# Learned estimates of DFT results for materials that may not exist (not calculations)

GaAs/In₀.₅₆₂₅Al₀.₃₇₅Ga₀.₀₆₂₅As, strained to InP (110) was studied in ML-HSE06 with spin–orbit coupling (remark: this method failed a lab check), where its conduction band offset ΔEc (positive if lower in GaAs) equals 0.32 eV.